Approximate values from a learned model for materials that may not exist (not simulated directly):

the Ga0.625In0.375Sb/In0.625Ga0.375As0.1875Sb0.8125 heterojunction on InAs0.8125Sb0.1875(110) was studied in ML-HSE06 with spin–orbit coupling (remark: this method failed a lab check), where its conduction band lineup (second layer measured from the first layer) equals -0.23 eV.
Within ML-HSE06 with spin–orbit coupling, the ZnTe0.3125S0.6875/Al0.875Ga0.125As0.8125P0.1875 heterojunction on Si0.75Ge0.25(001) (remark: this method failed a lab check) is found to have a conduction band lineup (second layer measured from the first layer) of -0.02 eV.
the Al0.4375In0.5625P/GaAs heterojunction on InP(110) was studied in ML-HSE06 with spin–orbit coupling (remark: this method failed a lab check), where its conduction band lineup (second layer measured from the first layer) equals -0.61 eV.
the Zn0.375Hg0.625Se/GaSb heterojunction on GaSb(110) was studied in ML-HSE06 with spin–orbit coupling (remark: this method failed a lab check), where its conduction band lineup (second layer measured from the first layer) equals 1.15 eV.
Within ML-HSE06 with spin–orbit coupling, In0.375Ga0.625Sb/Al0.125Ga0.875As0.375Sb0.625 on InAs(110) (remark: this method failed a lab check) is found to have a conduction band lineup (second layer measured from the first layer) of -0.32 eV.
Within ML-HSE06 with spin–orbit coupling, Si0.71875Ge0.28125/Si0.3125Ge0.6875 on GaAs(001) (remark: this method failed a lab check) is found to have a conduction band lineup (second layer measured from the first layer) of 0.39 eV.
Within ML-HSE06 with spin–orbit coupling, Zn0.25Cd0.75S0.5Te0.5/ZnS0.625Te0.375 on Al0.6875Ga0.3125P0.625Sb0.375(110) (remark: this method failed a lab check) is found to have a conduction band lineup (second layer measured from the first layer) of 0.36 eV.
Within ML-HSE06 with spin–orbit coupling, the Ga0.875Al0.125Sb/In0.125Ga0.875As0.1875Sb0.8125 heterojunction on GaSb(001) (remark: this method failed a lab check) is found to have a conduction band lineup (second layer measured from the first layer) of -0.35 eV.